ML-r2SCAN gives ScPaPbO₅ (space group C2/c) an effective mass (holes) of 1.75 m0.